formula; symmetry; case; method; remark; result
Zn0.625Cd0.375Se/In0.1875Al0.8125As0.625Sb0.375 on InP(110); -; -; ML-HSE06 + SOC; this method failed a lab check; hole barrier from Zn₀.₆₂₅Cd₀.₃₇₅Se into In₀.₁₈₇₅Al₀.₈₁₂₅As₀.₆₂₅Sb₀.₃₇₅ -1.01 eV
Ca₃Al₂P₄ (calcium aluminum phosphide); C2/c; Si atom occupying an Al lattice site (SiAl); ML-r2SCAN+rVV10 with HSE06 band edges; further charges may be stable; transition level ε(+/0) measured from the VBM 1.77 eV